Estimates from a network trained on simulations (not first-principles results):

We ran ML-r2SCAN+rVV10 and HSE06 on C₈H₈I₂LaN₄ (I4₁22) and found that its electronic permittivity is 3.29.

We ran ML-r2SCAN meta-GGA on the (10-10) facet of Be₃MgO₄ (P6₃mc) and found that its surface energy is 1.27 J/m2.

We ran ML-HSE06 on a learned potential's paths on Ra migration by the vacancy mechanism in RaO2 (I4/mmm) (charge: 2, path: the easiest) and found that its migration barrier is 1.08 eV.

When Sr7MgTa32O88 (P312) is calculated with ML-r2SCAN meta-GGA, the energy of formation is -3.19 eV/atom.

When the In₀.₂₅Al₀.₇₅As₀.₃₁₂₅Sb₀.₆₈₇₅/GaSb₀.₀₆₂₅As₀.₉₃₇₅ heterojunction on a (110) InAs substrate is calculated with ML-HSE06 + SOC (remark: this method failed a lab check), the electron barrier from the first layer into the second is -1.31 eV.

When the Ba₃Nb₂O₈ (01-12) [R-3m]/BaB₂Se₆ (001) [Cmce] heterojunction is calculated with ML-r2SCAN+rVV10 with HSE06 band edges, the valence offset (film less substrate) is -1.63 eV.

We ran ML-HSE06 hybrid DFT on the (001) facet of Ca₆O₃Pb₂S₂Se₃ (I4/mmm) (from the bulk band edges) and found that its ionization energy is 4.42 eV.

When the (100) facet of AgAsF₄ (Pnma) (from the bulk band edges) is calculated with ML-HSE06 hybrid DFT, the ionization energy is 7.67 eV.

When the Ba (110)/rhombohedral oxyfluoride-structured YOF (0001) interface is calculated with ML-r2SCAN+rVV10 with HSE06 band edges, the electron barrier is 0.95 eV.

We ran ML-HSE06 hybrid DFT on CaO₃Pb (P-1) and found that its predicted band gap is 2.27 eV.

We ran ML-r2SCAN meta-GGA on amorphous Al₂O₃ with a crystalline HfAlN₂ metal gate (remark: a learned potential made the glass; this method failed a lab check) and found that its effective work function is 3.44 eV.

When Si₂₅.₇Mg₁₁.₅O₆₂.₈ glass is calculated with ML-r2SCAN meta-GGA (remark: a learned potential made the glass), the formation energy is -2.91 eV/atom.

When CeClIPd₄PtTe₇ (P3m1) is calculated with ML-r2SCAN+rVV10, the shear modulus is 15.0 GPa.

We ran ML-RPBE on the (100) facet of defect chalcopyrite zinc indium telluride and found that its adsorption energy of C by RPBE is 4.59 eV.

When the Rb vacancy (V_Rb) in AgP₂Rb₅ (R-3m) (growth conditions most conducive to defect formation) is calculated with ML-r2SCAN+rVV10 with HSE06 band edges (remark: further charges may be stable), the formation energy with Fermi level in mid gap is 0.66 eV.

We ran ML-r2SCAN meta-GGA on CaAu4Zn (F-43m) and found that its shear modulus is 19.7 GPa.